Compound & Space group & Theory & Hole DOS mass mdh [m_0] \\
\hline
SbSc2Se6Tl3 & C2/m & ML-r2SCAN+rVV10 & 0.48 \\
C7H14Ag2N4S2 & P-1 & ML-r2SCAN+rVV10 & 6.1 \\